Estimates, from a fitted model

Columns: ML-estimated band gap [electron-volts]; ML-estimated Young's modulus [GPa]
LiSmSiSe$_{4}$ (space group P2$_{1}$/c, #14) is 2.46, 50
Cd$_{0.87}$Mg$_{0.13}$Te is 1.75, 36.2
PrVS$_{4}$ is 1.47, 56
Sm0.02Gd1.98SeO2 is 3.63, 146
MgTiH$_{2}$O$_{4}$ is 3.77, 171
CeTl$_{2}$As$_{2}$S$_{7}$ is 1.85, 33.5
MnCoSeF is 2.03, 75
Dy$_{2}$NiMnO$_{6}$ is 1.65, 207
Ta$_{2}$Tl$_{4}$O$_{11}$ is 2.41, 141
Ca0.6Sr0.4Mg2S3O12 is 7.79, 86
LiSO$_{4}$ is 7.62, 39.7
Tl0.5Ge0.94As0.06Pb1.75S4 is 1.90, 39.1
CuOSeSr is 1.02, 70
ZrSe1.92S0.08 is 1.12, 57
Cd0.53Zn0.47Se is 2.07, 56
BAsS$_{4}$ is 2.67, 27.3
VCd$_{3}$AgS$_{6}$ is 1.71, 43.4
V$_{0.92}$Ta$_{0.08}$SnIr is 0.87, 169
(NCs$_{4}$)$_{2}$RuBr$_{6}$ (space group Fm$\bar{3}$m, #225) is 1.47, 15.8
Ba$_{0.1}$Sr$_{1.9}$ZnWO$_{6}$ is 3.65, 143
Na$_{2}$Al$_{2}$Bi$_{2}$Cl$_{8}$O$_{3}$ (space group P$\bar{6}$2c, #190) is 3.67, 30.3
Al$_{5}$AgS$_{8}$ (space group P$\bar{4}$2m, #111) is 3.38, 58
Zn$_{0.92}$Cd$_{0.08}$O is 3.00, 110
LaSe0.96S0.04BO2 is 3.21, 51
ordered Sc$_{0.5}$Ga$_{0.5}$N is 3.44, 219
KGdO$_{2}$ is 5.28, 121
K$_{2}$Te$_{0.94}$S$_{0.06}$ is 2.01, 18.5
Cs$_{5}$SnP$_{3}$ is 1.14, 18.8
Zn$_{0.89}$Mn$_{0.11}$Ga$_{2}$Te$_{4}$ is 1.54, 50
Si$_{6}$H$_{5}$HoS$_{8}$ is 3.07, 28.1
Lu$_{0.99}$Ce$_{0.01}$PO$_{4}$ is 8.74, 185
Na$_{6}$Hg$_{9}$Ge$_{7}$S$_{26}$ is 2.66, 33.6